A fitted model's guesses for real and hypothetical materials (not first-principles results):

Compound, Space group, Case, Method, Remark, Result
In(101) on BaSO4(100) (baryte structure), -, -, ML-r2SCAN+rVV10, this method failed a lab check, work of interfacial separation per unit area 0.3 J m-2
orthorhombic NbMoCN, "Pmm2, orthorhombic", (100) slab, ML-DFT (PBEsol), -, γ_surf 3.5 J m-2
Hf (0001)/1L-arsenene, -, -, ML-r2SCAN+rVV10, -, work of adhesion W_adh for rigid separation 3.5 J m-2
tetragonal TbPO₄, "I4₁/amd, tetragonal", Li on the Tb site (Li_Tb), ML-HSE06 hybrid DFT, further charges may be stable; 4f levels left out, (0/−) acceptor level above the valence band 0.8 eV